U2O2Cl4F (Cmmm)
functional: ML-r²SCAN+U shifted to the HSE06 gap
estimated energy difference ΔE (absorption onset minus band gap): 0.203 eV

CdGa$_2$HfS$_4$ (Pmn2$_1$)
functional: ML-r²SCAN shifted to the HSE06 gap
estimated energy difference ΔE (absorption onset minus band gap): 0.353 eV

BiMn(BO3)2 (P-1)
functional: ML-r²SCAN+U shifted to the HSE06 gap
estimated energy difference ΔE (absorption onset minus band gap): 0.214 eV

Cs2TaCl2F4 (I4/mmm)
functional: ML-r²SCAN shifted to the HSE06 gap
estimated energy difference ΔE (absorption onset minus band gap): 0.710 eV

Ba$_5$ClNb$_3$O$_{12}$ (P1)
functional: ML-r²SCAN shifted to the HSE06 gap
estimated energy difference ΔE (absorption onset minus band gap): 0.192 eV

BaMgO$_4$Ti (P2$_1$/c)
functional: ML-r²SCAN shifted to the HSE06 gap
estimated energy difference ΔE (absorption onset minus band gap): 0.122 eV

Br$_5$FHfK$_2$ (P2$_1$)
functional: ML-r²SCAN+rVV10 shifted to the HSE06 gap
estimated energy difference ΔE (absorption onset minus band gap): 0.161 eV

CuH$_8$O$_2$P$_{12}$Ru$_4$ (P$\bar{1}$)
functional: ML-r²SCAN+rVV10 shifted to the HSE06 gap
estimated energy difference ΔE (absorption onset minus band gap): 0.183 eV

Sr3Sb2Te2Se4 (R-3m)
functional: ML-r²SCAN+rVV10 shifted to the HSE06 gap
estimated energy difference ΔE (absorption onset minus band gap): 0.301 eV

Be$_2$H$_2$KP (Cmcm)
functional: ML-r²SCAN shifted to the HSE06 gap
estimated energy difference ΔE (absorption onset minus band gap): 0.704 eV

BiF$_6$K$_2$Mg (I4/mmm)
functional: ML-r²SCAN+U shifted to the HSE06 gap
estimated energy difference ΔE (absorption onset minus band gap): 0.537 eV

BiKO$_7$P$_2$ (P$\bar{1}$)
functional: ML-r²SCAN shifted to the HSE06 gap
estimated energy difference ΔE (absorption onset minus band gap): 0.081 eV